Surrogate-model predictions

Calculations on Cu₁₅Si₄(110) on a CoAl(110) substrate with ML-r2SCAN+rVV10 yield a work of separation W_sep of 3.43 J/m².
With ML-r2SCAN+rVV10, we obtain for LaMg₂(111) on an AgScO₂(112̄0) substrate (remark: this method failed a lab check: work of separation) a work of separation W_sep of 2.39 J/m².
Calculations on Pb(111) deposited on TiO₂(001) (brookite structure) with ML-r2SCAN+rVV10 (remark: this method failed a lab check: a work of adhesion's change between two substrates) yield a work of separation W_sep of 0.45 J/m².
With ML-r2SCAN+rVV10, we obtain for P3121 Te(10-10) on P212121 BaSiO3(001) a work of separation W_sep of 0.29 J/m².
With ML-r2SCAN+rVV10, we obtain for Au(001) on HfC(001) (rock salt structure) (remark: this method has passed no lab check, and failed one on pairs that react) a work of separation W_sep of 1.99 J/m².
With ML-r2SCAN+rVV10, we obtain for P63/mmc Ta2AlC(0001) on P63/mcm Sc5Si3(0001) a work of separation W_sep of 4.21 J/m².
With ML-r2SCAN+rVV10, we obtain for TaC(100) on a Co₂MnAl(100) substrate a work of separation W_sep of 3.16 J/m².
With ML-r2SCAN+rVV10, we obtain for Ir(111) on a PtSn(101̄1) substrate a work of separation W_sep of 3.19 J/m².
With ML-r2SCAN+rVV10, we obtain for CeO₂(110) on a LaTaO₄(100) substrate a work of separation W_sep of 2.32 J/m².
Calculations on Zr₅Si₃(101̄0) on a Pt(100) substrate with ML-r2SCAN+rVV10 yield a work of separation W_sep of 5.84 J/m².
With ML-r2SCAN+rVV10, we obtain for Fm-3m TbAs(100) on I41md NbAs(103) a work of separation W_sep of 1.08 J/m².
With ML-r2SCAN+rVV10, we obtain for Sr(111) on Mg-ended MgB2(0001) (aluminium diboride structure) (remark: this method has passed no lab check, and failed one on pairs that react) a work of separation W_sep of 1.12 J/m².
Calculations on Ar(110) on a SrF₂(111) substrate with ML-r2SCAN+rVV10 yield a work of separation W_sep of 0.12 J/m².
Calculations on Ag₂F(101̄0) on a CaS(100) substrate with ML-r2SCAN+rVV10 (remark: this method failed a lab check: work of separation) yield a work of separation W_sep of 1.21 J/m².
Calculations on B₁₃C₂(011̄2) on a LaB₆(111) substrate with ML-r2SCAN+rVV10 yield a work of separation W_sep of 2.78 J/m².
With ML-r2SCAN+rVV10, we obtain for IrGe(011) on a Cu₃Au(100) substrate a work of separation W_sep of 3.01 J/m².